{"formula": "B17H16O2", "sg": "P2_1, #4", "xc": "ML-DFT-HSE06", "predicted E_gap [eV]": 4.64}
{"formula": "LaTiSbS6", "sg": "P2/m", "xc": "ML-r²SCAN+rVV10", "compression modulus [GPa]": 46.9}
{"formula": "Cs2CdInCl6", "sg": "Fm-3m", "xc": "ML-DFT-HSE06", "predicted E_gap [eV]": 0.00}
{"formula": "OTi2Ta", "sg": "P4/mmm", "xc": "ML-DFT-r2SCAN", "plasma frequency ωp [eV]": 4.49}